# Estimates from a network trained on simulations for known or invented materials

Within ML-r²SCAN, the (010) surface of Zn3WCr2B12 (space group Cmmm) is found to have an E_surf of 1.31 J m-2.